# Output of a DFT surrogate for materials that may not exist (not first-principles results)

Q: What does an ML model of the study of a defect (r²SCAN, against HSE06's band edges) give for the point defect Cr_V in VON (P21/c) (remark: further charges may be stable)?
A: The energy of formation of the defect with the Fermi energy at the gap centre, in the growth limit that favours it is 1.28 eV.